Estimates, from a fitted model

Columns: ML-estimated elastic constant C11 [GPa]; ML-estimated atomic volume [Å³/atom]
Zn2Si: 135 17.4
SrBr1.5N0.5O6 (Pa-3): 52 15.3
Ti(TeO4)2: 211 12.0
Mo0.8Nb0.2: 412 15.9
Cr0.16W0.84: 503 15.3